Please note that all values here are machine-learned estimates of the indicated method's results, not actual calculations or measurements. Some random noise has been added.

Next is a pair made of hafnium at the silicon position and fluorine at the silicon position in zinc blende Si₀.₅Ge₀.₅ (F4̄3m, an ordered alloy), where surrogate HSE puts the E_bind (neutral defects, energy cost of separating the pair) at 1.7 eV.
The predicted binding energy (neutral pair from neutral constituents, positive = bound) for the H_Ge–O_Ge complex in diamond-cubic Ge, using surrogate HSE, is 1.55 eV.
The predicted binding energy (positive if they attract) (between neutral defects) for a nearest-neighbor Al_i–Nb_i pair in cubic BAs, using surrogate HSE, is 0.9 eV.
[surrogate HSE] The interstitial trapping energy for a vacancy whose nearest neighbours include two Mg in silicon with one boron atom in an interstitial position attached (remark: all defects neutral) is 3.26 eV.
Note on a film of Au (111) on SnO$_{2}$ (110) with 3.5e14 atoms/cm² of magnesium at the interface (remark: not checked against measurements): film-substrate work of separation (including relaxation, with the impurity remaining on the surface where it is more stable) with surrogate r²SCAN is 1.0 J m-2.
At the surrogate r²SCAN level, the segregation energy (best interface site versus semiconductor bulk, negative values favour pile-up) for interstitial zinc at the junction of YPt$_{2}$ and Si (110) (remark: an idealized interface) is about -0.94 eV.
Entry for substitutional arsenic on the hafnium site adjacent to substitutional yttrium on the hafnium site (As_Hf–Y_Hf) in o-HfO2 (Pca21): surrogate HSE binding energy (positive if they attract) (between neutral defects) = 4.7 eV.
The value we adopt for the surrogate HSE binding energy (positive if they attract) (between neutral defects) of Co_i-Sb_Si in silicon is 0.7 eV.
Turning to Os (0001)/RuSi (110) with carbon at 11.9 atoms per nm² between film and substrate (remark: this method has passed no lab check, and failed one on pairs that react), the surrogate r2SCAN+rVV10 relaxed film-substrate work of separation amounts to 3.35 J m-2.
As for the Ir (111)/Nb$_{2}$O$_{5}$ (110) boundary decorated with an amount of magnesium equivalent to 0.58 ML (remark: this method failed a lab check: a work of adhesion's change between two substrates), the film-substrate work of separation (including relaxation, with the impurity remaining on the surface where it is more stable) with surrogate r2SCAN+rVV10 comes out at 2.70 J m-2.
Modelling Cr (110) bonded to Y$_{2}$O$_{3}$ (110) with aluminum at a coverage of 0.92 ML in between (remark: this method failed a lab check: a work of adhesion's change between two substrates) with surrogate r2SCAN+rVV10, one finds that the work of separation (relaxed separated slabs minus the joined interface, per unit area, with the impurity on its preferred side) is 1.13 J m-2.
If you need the interface segregation energy (referenced to the dopant inside the semiconductor, negative if the best interface site attracts it) for magnesium on a host lattice site at the interface between MoIr and SiGe (001) (remark: an idealized interface), surrogate r²SCAN gives about -1.8 eV.
For reference, the surrogate r²SCAN relaxed work of separation (cost per unit area of detaching the film, with the impurity on the more favourable face) for the Pt (001)/Li-terminated LiAlO$_{2}$ (101) interface with 1.00 ML of chlorine (remark: not checked against measurements) is 0.7 J m-2.
Result for an interface between Gd$_{3}$Si$_{5}$ and Ge (110) containing tin on the Ge sublattice (remark: an idealized interface), surrogate r²SCAN level, segregation energy: -0.5 eV.
If surrogate r²SCAN is used for one copper atom in an interstitial position at the buried interface of NbAu$_{2}$-covered Si (001) (remark: an idealized interface), the resulting segregation energy (final minus initial energy as the dopant leaves the semiconductor interior for the best interface site) is -1.3 eV.
